Crystal  Symmetry  System  Theory  Result
In4SbAs2P  P-42m, #111  -  ML-r²SCAN  intensity reflection coefficient at 450 nm 37 %
manganous carbonate  R-3c, #167  (10-14) surface  ML-r²SCAN+U  occupied surface-state energy referenced to the valence band top 0.24 eV